Neural-network predictions for materials that may not exist (not simulated directly)

[ML-r2SCAN+rVV10] Y₃Ge₄(001) [Cmcm]/CuBSe₂(110) [I4̄2d] (remark: this method failed a lab check): work of separation W_sep = 1.2 J/m²
[ML-r2SCAN+rVV10] P31c Si3N4(10-10) on Imma Zn2SnO4(001) [spinel (100)] (remark: this method failed a lab check): work of separation W_sep = 2.8 J/m²
[ML-r2SCAN+rVV10] Cr(100) [Im3̄m]/Sb₂Te₃(0001) [R3̄m] (remark: this method failed a lab check): work of separation W_sep = 1.6 J/m²
[ML-r2SCAN+rVV10] Cr₂O₃(0001) [R3̄c]/PtSb(101̄1) [P6₃/mmc], coincidence cell 3 (remark: this method failed a lab check): work of separation W_sep = 1.4 J/m²